ML-r²SCAN with hybrid band edges gives amorphous In0.8Mg0.2O1.4 on InSb (remark: a learned potential made the glass; this method failed a lab check) an electron barrier of 0.30 eV.

ML-r²SCAN with hybrid band edges gives the Ge–amorphous Al0.8Sr0.2O1.4 interface (remark: a learned potential made the glass; this method failed a lab check) an electron barrier of 2.80 eV.

ML-r²SCAN with hybrid band edges gives the 4H-SiC–amorphous Ca0.7Nb0.3O1.45 interface (remark: a learned potential made the glass; this method failed a lab check) an electron barrier of -0.35 eV.

ML-r²SCAN with hybrid band edges predicts that amorphous Al0.8Ta0.2O1.7 on GaSb (remark: a learned potential made the glass; this method failed a lab check) has an electron barrier of 2.24 eV.

ML-r²SCAN with hybrid band edges predicts that the GaN–amorphous Ti0.6Hf0.4Te2 interface (remark: a learned potential made the glass; this method failed a lab check) has an electron barrier of 0.88 eV.

ML-r²SCAN with hybrid band edges gives the 1L-MoSe2–amorphous Hf0.8Ga0.2O1.9 interface (remark: a learned potential made the glass; this method failed a lab check) an electron barrier of 1.66 eV.

ML-r²SCAN with hybrid band edges predicts that the Si–amorphous Ba0.5Zn0.5O0.73N0.18 interface (remark: a learned potential made the glass; this method failed a lab check) has an electron barrier of 0.33 eV.

ML-r²SCAN with hybrid band edges predicts that the GaN–amorphous Sn0.9Hf0.1O1.22P0.52 interface (remark: a learned potential made the glass; this method failed a lab check) has an electron barrier of 0.73 eV.

ML-r²SCAN with hybrid band edges predicts that amorphous Hf0.7B0.3O1.59N0.18 on GaAs (remark: a learned potential made the glass; this method failed a lab check) has an electron barrier of 2.14 eV.

ML-r²SCAN with hybrid band edges gives amorphous Y0.7In0.3O1.5 on monolayer MoS2 (remark: a learned potential made the glass; this method failed a lab check) an electron barrier of 2.17 eV.

ML-r²SCAN with hybrid band edges predicts that amorphous Nb0.6Ta0.4O2.5 on 4H-SiC (remark: a learned potential made the glass; this method failed a lab check) has an electron barrier of -0.06 eV.

ML-r²SCAN with hybrid band edges gives the 4H-SiC–amorphous Hf0.5Ta0.5O1.93Sb0.21 interface (remark: a learned potential made the glass; this method failed a lab check) an electron barrier of 0.28 eV.